Surrogate-model predictions

When V(Si)-mediated Sb(Si) diffusion in diamond-cubic silicon (net charge 0) is calculated with surrogate HSE06, the migration barrier is 1.27 eV.
We ran surrogate HSE06 on a defect pair of a C atom occupying an Al lattice site and a Sr atom occupying an Al lattice site (C(Al)–Sr(Al)) in α-alumina and found that its binding energy Eb (positive = bound) for C(Al)[+] + Sr(Al)[+] ⇌ (C(Al)–Sr(Al))[2+] is 1.35 eV.
We ran surrogate HSE06 on a defect pair of a Cl substitutional and Li at an interstitial site (Cl(Ge)–Li(i)) in diamond-cubic germanium and found that its binding energy Eb (positive = bound) for Cl(Ge)[-] + Li(i)[+] ⇌ (Cl(Ge)–Li(i))[0] is 0.99 eV.
We ran ML-HSE06 on As hopping between interstitial positions in 3C-silicon carbide (triply positive) and found that its migration barrier is 3.52 eV.
When interstitial H next to interstitial Ni in MgO (Fm-3m) is calculated with estimated HSE06 (remark: shallow levels aren't counted), the trap depth Ec − Et (2+/3+) is 4.73 eV.
We ran ML-estimated HSE06 on Cd on Ge's site next to Li on Ge's site in alpha-quartz GeO2 (P3121) (remark: shallow levels aren't counted) and found that its trap level Et − Ev (-/0) is 2.04 eV.
When a defect pair of a S atom occupying a F lattice site and a Si atom occupying a Ca lattice site (S(F)–Si(Ca)) in α-calcium fluoride is calculated with estimated HSE06 (remark: shallow levels aren't counted), the trap level Et − Ev (5+/6+) is 0.14 eV.
When a defect pair of a Mn atom occupying a B lattice site and a vacancy on the B sublattice (Mn(B)–V(B)) in cubic boron arsenide (No. 216) is calculated with surrogate HSE06, the binding energy Eb (positive = bound) for Mn(B)[0] + V(B)[0] + h⁺ ⇌ (Mn(B)–V(B))[+] is 0.73 eV.